# Predictions of a model fitted to DFT for materials that may not exist

## CaSn2O5 [Pbam], (010) surface plane, from the bulk band edges
ML-r²SCAN results
ionization potential: 7.7 eV

## Cr2Mn [Cmcm], (100) surface plane
ML-r²SCAN results
specific surface energy: 2.1 J/m2

## Nb2V4Te3 [P4/nmm]
ML-HSE results
predicted bandgap: 0.0 eV

## Cmcm DyCl3(021) on C2/m Gd3BiO3(20-1)
ML-r2SCAN+rVV10 results
remark: this method failed a lab check
work of separation per unit area: 0.7 J/m2

## cubic ScPd3(100) deposited on tetragonal CaWO4(001)
ML-r2SCAN+rVV10 with HSE06 band edges results
remark: this method failed a lab check
n-SBH: 0.9 eV

## K2Ba2Sb2Mg11F34 [P-1], temperature: 300
ML-r²SCAN results
average LTC at 300 K excluding isotope scattering, from r2SCAN Boltzmann transport calculations: 1.5 W/mK

## β-Al1.5In0.5O3/β-Al0.75Ga1.25O3 interface, coherently strained to (−201)-oriented β-Al1.25In0.5Ga0.25O3
an ML model of a dielectric-dependent hybrid+SOC results
remark: this method failed a lab check
valence-band edge of β-Al1.5In0.5O3 above that of β-Al0.75Ga1.25O3: 0.0 eV

## CsTlCrCl6 [P312], at 300 K
ML-r2SCAN+rVV10 results
isotopically pure κph: 0.6 W/mK